Estimated by a model fitted to DFT

ML-estimated r2SCAN+rVV10 gives P63/mmc Lu(10-10) on Pnma TcP3(100) (remark: this method failed a lab check: work of separation) an interfacial work of separation of 3.43 J/m^2.
ML-estimated r2SCAN+rVV10 predicts that TiTc(100) grown on CdZnTe2(001) [zincblende (100)] (remark: this method failed a lab check: work of separation) has an interfacial work of separation of 2.6 J/m^2.